Estimates, from a fitted model

Columns: ML-estimated band gap [eV]; ML-estimated dielectric constant; ML-estimated Debye temperature [kelvin]; ML-estimated energy of formation [eV atom⁻¹]
Sr$_{0.6}$Ba$_{1.4}$CdB$_2$O$_6$ is 4.15 11 328 -2.76
K$_4$Ga$_4$Si$_{19}$ is 1.15 15 444 -0.11
Cd0.9Bi4.1S7 is 1.03 66 199 -0.38
Sn$_{0.79}$Ca$_{0.21}$Se is 0.76 60 216 -0.77
Ag$_2$NaTlF$_6$ is 3.00 9 212 -1.81
LiNa$_3$(IrO$_3$)$_2$ is 0.30 13 361 -1.47
RbBaSb$_5$O$_9$ is 2.85 13 224 -1.80
rhombohedral Ba$_3$LaNb$_{2.7}$Ta$_{0.3}$O$_{12}$ (R$\bar{3}$) is 4.08 42 376 -3.29
SmCu₃V₀.₂Al₃.₈O₁₂ is 1.89 21 694 -2.50
Mn$_4$Nb$_2$S$_9$ is 1.48 21 313 -1.07
Pb2Zr6BCl17 is 1.69 9 191 -1.87
Y$_3$InS$_6$ is 2.25 15 291 -1.96
Na$_2$Be$_4$In$_4$O$_{11}$ is 4.10 13 515 -2.32
Mn$_{0.33}$Ni$_{0.67}$GeN$_2$ is 2.25 12 535 -0.24
Cd$_4$P$_2$I$_2$Cl is 2.14 13 171 -0.58
Tl$_2$PdF$_6$ is 2.35 9 166 -1.77
MoO1.2Se0.8 is 1.45 14 329 -1.50
rhombohedral OSeW (R3m) is 1.53 14 274 -1.26
Pb$_2$Cr$_4$O$_9$F$_2$ is 1.34 24 346 -2.05
SrGe$_{0.95}$Si$_{0.05}$O$_3$ is 3.90 16 560 -2.66
RbTb$_{0.9}$Ho$_{0.1}$S$_2$ is 3.66 11 267 -2.13
CeSO is 2.15 15 353 -3.02
Ba$_4$Er$_6$Al$_4$Se$_{19}$ is 2.43 13 225 -1.91
Tm$_{1.9}$Ir$_{0.1}$S$_3$ is 2.23 15 273 -2.22